{"compound": "Ge3MnTa12", "space_group": "Pmmm, No. 47", "method": "ML-r2SCAN", "ρ0λ along the best axis [×10⁻¹⁶ Ω m²]": 18.2}
{"compound": "Zr5In2Cd", "space_group": "I4/mmm", "method": "ML-r2SCAN", "ρ0λ along the best axis [×10⁻¹⁶ Ω m²]": 13.0}
{"compound": "Mg8NiRh2", "space_group": "C2/m, No. 12", "method": "ML-r2SCAN", "ρ0λ along the best axis [×10⁻¹⁶ Ω m²]": 12.9}
{"compound": "MnRhTe4Ti", "space_group": "P1, No. 1", "method": "ML-r2SCAN", "ρ0λ along the best axis [×10⁻¹⁶ Ω m²]": 39.4}
{"compound": "ordered Ta2In0.5Ga0.5C", "space_group": "P-6m2, No. 187", "method": "ML-r2SCAN", "ρ0λ along the best axis [×10⁻¹⁶ Ω m²]": 10.8}
{"compound": "Ce2Se6V5", "space_group": "I-4m2, No. 119", "method": "ML-r2SCAN+rVV10", "ρ0λ along the best axis [×10⁻¹⁶ Ω m²]": 50.1}
{"compound": "AlAs2CuY", "space_group": "I-4m2, No. 119", "method": "ML-r2SCAN", "ρ0λ along the best axis [×10⁻¹⁶ Ω m²]": 13.0}
{"compound": "AgAlBa4Ca3La3", "space_group": "Cm, No. 8", "method": "ML-r2SCAN", "ρ0λ along the best axis [×10⁻¹⁶ Ω m²]": 46.3}